# Surrogate-model predictions for possibly hypothetical materials (not simulated directly)

When cubic Ti7O6N2 in Fm-3m, no. 225 is calculated with ML-r2SCAN, the E_form is -2.64 eV per atom.